Surrogate-model predictions

* monoclinic HfO2 (P21/c), interstitial H directly beside Co at an interstitial site: ML-estimated HSE06 (remark: shallow levels aren't counted) depth of the 0/-1 level below the CBM 1.2 eV